crystal	symmetry	method	result
Sr3ThF10	Cmcm	ML-r²SCAN	effective hole mass 8 m₀
SrV2CuBiS2O15	P21/c	ML-r²SCAN	effective hole mass 12 m₀
Li16Ac2PHO9	Pbcm	ML-r²SCAN	effective hole mass 2.0 m₀
ZnPbSe2	R-3m	ML-r2SCAN+rVV10, without spin-orbit coupling, averaged at 300 K	mean hole effective mass m_h* 0.29 m₀
SrTc2O8	P-3m1	ML-r2SCAN+rVV10	effective hole mass 5 m₀
SrNi(TiS3)2	C2/c	ML-r2SCAN+U	effective hole mass 1.8 m₀
BaSn3O4	R3	ML-r²SCAN	effective hole mass 0.7 m₀
Cs2Be3Se4	Ibam	ML-r²SCAN	effective hole mass 1.3 m₀
NaAuCl4	C2/c	ML-r2SCAN+rVV10	effective hole mass 4 m₀
NaH2SeI	Pmma	ML-r2SCAN+rVV10	effective hole mass 1.3 m₀
Cs2BaZr2O7	I4cm	ML-r²SCAN	effective hole mass 2.7 m₀
GeS2	Ibam	ML-r2SCAN+rVV10	effective hole mass 1.8 m₀